Estimates for ideal, clean interfaces

crystal, functional, interface separation energy [J/m^2]
KAuO2(001) grown on ZnSnSb2(101), estimated r²SCAN+rVV10, 0.48